Neural-network predictions for possibly hypothetical materials.

At the ML-r²SCAN+rVV10 with HSE06 band edges level, Al on Zn's site in BeZnTe2 (Cm) (in the growth that favours it most) (remark: further charges may be stable) shows a formation energy in the 0 charge state with the Fermi level at the valence band maximum of 1.62 eV. At the ML-r2SCAN level, Sc2MnCoSb2O8 (Pnma) shows an energy separation to the next conduction band of the same spin of 0.08 eV. According to ML-r²SCAN+U shifted to the HSE06 gap, Li6HfCr3Ag2O14 (Cc) has a predicted absorption threshold measured from the band-gap energy of 0.036 eV. At the ML-r2SCAN level, LiDyTh3Ge7 (P-62m) shows a solar-weighted absorptance of an optically thick sample of 44.4 %. According to ML-r2SCAN, InAgAuP (P4/nmm) has an interband contribution to ε2 at 1.25 eV of 22.2. According to ML-r²SCAN+rVV10 shifted to the HSE06 gap, Ga12H36AgInI12N4 (P-1) has a RI (long-wavelength limit) of 2.03. At the ML-r²SCAN+rVV10 level, NaCdInBr6 (P312) shows a net spin moment of 0.000 μ_B/atom. According to ML-r2SCAN, Y2Mg15Sc2Se7 (Fdd2) has a maximum Drude plasma frequency of 2.53 eV. According to ML-r²SCAN+rVV10, La2CaIrTe4 (P2/m) has a lowest plasmon frequency of 14.1 eV. According to ML-r2SCAN, Ca2CuZn (Amm2) has an interband contribution to ε2 at 0.75 eV of 41.7. According to ML-r2SCAN, Ba3Be2In2P2O13 (R-3) has a c-axis electron effective mass of 0.54 m_e. At the ML-r2SCAN level, SrIn2 (Fd-3m) (remark: probably metallic, and in good metals electrons carry most of the heat) shows an amorphous limit of the lattice thermal conductivity of 0.454 W m-1 K-1. According to ML-r²SCAN, against HSE06's band edges, an Ir(Sc) center in YSc3O6 (P2_1/m) has a deepest defect level measured from the nearest band edge of 1.88 eV. According to ML-r2SCAN, BaIrCo (Immm) has an interband contribution to ε2 at 2 eV of 17.3. At the ML-r²SCAN+U shifted to the HSE06 gap level, BaTm2CoO5 (Immm) shows an α at 589 nm (direct transitions only) of 0.0 per μm. At the ML-r2SCAN level, Mg4In6AgSn4Pd10 (Cm) shows a speed of sound (transverse waves) of 1.90 km/s. According to ML-HSE06, Ba2SrCaAs2O (Immm) has a reflectivity below the band gap of 0.203. According to ML-r2SCAN, La3W8Al (R3m) has an interband contribution to ε2 at 1 eV of 49.9. At the ML-r²SCAN+rVV10 level, Y3HfAg5 (P6_3/mcm) shows an interband contribution to ε2 at 0.75 eV of 53. According to ML-r2SCAN, P3O7F (Cmmm) has a stiffness coefficient c66 of 27.5 GPa. According to ML-r2SCAN, BiTiGeO6 (P-31c) has a R(550 nm) of 21.7 %. According to ML-r2SCAN, Hf8Ti7SiO32 (P321) has a cohesion energy of 7.26 eV per atom. According to ML-r²SCAN shifted to the HSE06 gap, Ba7La4Zr7Au2O30 (P4mm) has a direct-transition absorption onset at α = 10 × 10⁴ cm⁻¹ of 4.37 eV. At the ML-r2SCAN level, ZrNiSn (F-43m) shows a phonon contribution to the Helmholtz free energy (T = 1000 K) of -369 meV per atom.